Machine-learning estimates for known or invented materials (not calculations)

ordered Cd₀.₅Zn₀.₅O (space group Pmc2₁) by ML-r²SCAN -> spacing of the two lowest CBs 4.04 eV
Ag₂TlRbF₆ (space group R3) by ML-r2SCAN+rVV10 -> spacing of the two lowest CBs 3.61 eV
PaYBa₂O₆ (space group Fm3̄m) by ML-r²SCAN -> spacing of the two lowest CBs 0.15 eV
ZnCaBaF₆ (space group Imma) by ML-r²SCAN -> spacing of the two lowest CBs 1.68 eV
SrAgLu₂O₄ (space group P6̄m2) by ML-r²SCAN -> spacing of the two lowest CBs 2.48 eV
V₂Te₉ (space group P1̄) by ML-r2SCAN+rVV10 -> spacing of the two lowest CBs 0.03 eV
Pb₃RaCl₈ (space group Pm3̄m) by ML-r2SCAN+rVV10 -> spacing of the two lowest CBs 0.27 eV
Ag₂InScTm₃YS₁₀ (space group P1̄) by ML-r²SCAN -> spacing of the two lowest CBs 0.16 eV